Estimated by a model fitted to DFT

2H-tungsten diselenide, complex of iron at an interstitial site and a chlorine-on-selenium substitution by surrogate HSE06 (remark: shallow levels aren't counted) => transition level above valence band (+2/+1) 0.56 eV